Rough figures, taken from calculations and perturbed at random.

For a nearest-neighbor N_O–V_O pair in HfZrO4 (Pc, no. 7, long-range-ordered alloy) (remark: N_O–v_O(+5) may not be converged; a level of N_O–v_O may be missing), the approximate HSE metastable transition level below conduction band (+5/+4) is 3.79 eV.
With exchange and correlation described by approximate HSE, the metastable transition level below conduction band (+1/0) for a nearest-neighbor F_O–Sn_Hf pair in m-HfO2 is about 1.02 eV.
System: a nearest-neighbor Ge_Si–H_i pair in alpha-quartz SiO2 (P3_221, no. 154); functional: approximate HSE; metastable transition level below conduction band (0/-1): 3.39 eV.
Approximate HSE metastable transition level below conduction band (+2/+1) for a nearest-neighbor C_O–Sn_Hf pair in monoclinic HfO2: about 1.79 eV.
For a system consisting of Si on Al's site next to a vacancy of O in θ-Al2O3 (C2/m) (remark: Si_Al–v_O(+3) has rearranged away from the named sites), the approximate HSE metastable transition level below conduction band (+3/+2) is 2.9 eV.
For a system consisting of a nearest-neighbor La_Hf–P_Si pair in hafnon (HfSiO4), the approximate HSE metastable transition level below conduction band (-1/-2) is 1.86 eV.
Note on P on Si's site next to interstitial H in Si2N2O (Cmc21): metastable transition level below conduction band (-1/-2) with approximate HSE is 2.46 eV.
The predicted metastable transition level below conduction band (-3/-4) for Ge on Y's site next to Ge on Y's site in cubic Y2O3 (Ia-3) (remark: some electrons of Ge_Y–Ge_Y(-4) may be the host's own; the host may rearrange around Ge_Y–Ge_Y(-4)), using approximate HSE, is 0.93 eV.
With approximate HSE, the metastable transition level below conduction band (+2/+1) for a nearest-neighbor F_O–N_O pair in monoclinic HfO2 (P2_1/c, no. 14) is 4.2 eV.
If approximate HSE is used for N on O's site in monoclinic ZrO2 (P21/c), the resulting metastable transition level below conduction band (+1/0) is 3.48 eV.
Approximate HSE predicts the metastable transition level below conduction band (+4/+3) for a nearest-neighbor C_O–C_O pair in monoclinic ZrO2 (remark: a level of C_O–C_O may be missing) to be about 1.16 eV.
Within approximate HSE, the metastable transition level below conduction band (-1/-2) for a nearest-neighbor Ga_Si–Cu_i pair in quartz (SiO2) (P3_221, no. 154) (remark: the host may rearrange around Ga_Si–Cu_i(-2)) comes to 1.9 eV.
Approximate HSE predicts the metastable transition level below conduction band (+2/+1) for In on Hf's site next to S on O's site in monoclinic HfO2 (P21/c) (remark: a level of In_Hf–S_O may be missing) to be about 4.5 eV.
